## K2Sn2O3 (I2_13, No. 199)
ML-r²SCAN results
effective mass of a hole (m*h): 0.308 m₀

## tetraarsenic tetrasulfide(001) surface (C2/c, No. 15)
ML-r²SCAN results
valence band maximum below the vacuum level: 5.70 eV

## Y3Zr (Cmce)
ML-r2SCAN+rVV10 results
modulus of rigidity: 25.4 GPa

## Li16SiPdO12 (P4mm, No. 99)
ML-HSE results
estimated electronic band gap: 2.90 eV

## La4Cr3FeSi4N2 (I-4, No. 82)
ML-r²SCAN results
unscreened plasma frequency: 1.23 eV

## Zn(0001)/Pt2Si(112) interface
ML-r2SCAN+rVV10 results
remark: this method failed a lab check
work of separation: 2.08 J m-2

## KBiO2 (P2_1/m, No. 11)
ML-r²SCAN results
optical dielectric constant calculated with r2SCAN: 3.95

## Mg4CdTe5 (P3m1), (11-20) surface
ML-r2SCAN+rVV10 results
valence band maximum below the vacuum level: 5.89 eV

## Rh5Ni4In (P4/mmm, No. 123)
ML-r²SCAN results
estimated electronic band gap: 0.00 eV

## InxAl1−xN (x = 0.25)/In0.0625Al0.3125Ga0.625N heterostructure grown on ZnO(0001)
ML-HSE06 + SOC results
remark: this method failed a lab check
valence-band offset (In0.25Al0.75N minus In0.0625Al0.3125Ga0.625N): -0.11 eV

## InAs1−xPx (x = 0.125)/InAs1−xPx (x = 0.375) heterostructure grown on InP(001)
ML-HSE06 + SOC results
remark: this method failed a lab check
valence-band offset (InAs0.875P0.125 minus InAs0.625P0.375): 0.14 eV

## CrMnNi4Sn2 (R-3m, No. 166)
ML-r²SCAN results
E_f: -0.16 eV atom⁻¹

## Cu2Al2Te3Se (C2), Mg on Cu's site
ML-DD-RSH-CAM results
remark: further charges may be stable
charge-state transition level (0/+) referenced to the VBM: 2.26 eV

## Ba2SrThTe7(010) surface (Imm2, No. 44)
ML-r2SCAN+rVV10 results
surface formation energy: 0.41 J m-2

## amorphous Ge24Si4Te67Se5
ML-r²SCAN results
remark: a learned potential made the glass
low-frequency dielectric constant: 23.0

## C4H5O3Cl3 (C2, No. 5)
ML-r2SCAN+rVV10 results
estimated electronic band gap: 4.60 eV